Learned estimates of DFT results for materials that may not exist.

TaAg$_{3}$Se$_{4}$ (P-43m, #215) was studied in ML-HSEsol, where its electronic permittivity equals 4.78.

Within ML-hybrid DFT (HSE06), CsMgBO3 (P213) is found to have an electronic permittivity of 2.56.

Within ML-hybrid DFT (HSE06), CaLa2S4 (Imma) is found to have an electronic permittivity of 4.95.

Sc$_{2}$Ca$_{2}$O$_{5}$ (C2/m, #12) was studied in ML-hybrid DFT (HSE06), where its electronic permittivity equals 3.56.

MoCr$_{5}$Cs$_{2}$Se$_{4}$O$_{22}$ (P-3, #147) was studied in ML-DFT (r2SCAN), where its electronic permittivity by r2SCAN equals 3.58.

Na8Cu2RuO7 (Amm2) was studied in ML-DFT (r2SCAN), where its electronic permittivity by r2SCAN equals 3.77.

Within ML-hybrid DFT (HSE06), TeSrF$_{6}$ (Fm-3m, #225) is found to have an electronic permittivity of 2.01.

Within ML-DFT (r2SCAN), CdAg$_{2}$SiSe$_{3}$S (P1, #1) is found to have an electronic permittivity by r2SCAN of 6.62.

Within ML-DFT (r2SCAN), NOClF$_{4}$ (I4cm, #108) is found to have an electronic permittivity by r2SCAN of 2.80.

Sr$_{8}$Ni$_{4}$TeW$_{3}$O$_{24}$ (Fmm2, #42) was studied in ML-hybrid DFT (HSE06), where its electronic permittivity equals 4.29.

Within ML-r2SCANh, NaMoPO$_{4}$F (C2/c, #15) is found to have an electronic permittivity of 2.95.

Within ML-r2SCAN+rVV10 and HSE06, ScInMnSe$_{4}$ (I-4, #82) is found to have an electronic permittivity of 5.61.